Neural-network predictions for known or invented materials (not first-principles results):

| Formula | Functional | Remark | Hole barrier from the first layer into the second [eV] |
|---|---|---|---|
| interface of ZnO with Ga<sub>0.25</sub>Al<sub>0.75</sub>N, coherently strained to (0001)-oriented ZnO | ML-HSE06 + SOC | this method failed a lab check | 0.37 |
| Al0.375Ga0.625N/In0.0625Al0.9375N on GaN(10−10) | ML-HSE06 + SOC | this method failed a lab check | 0.32 |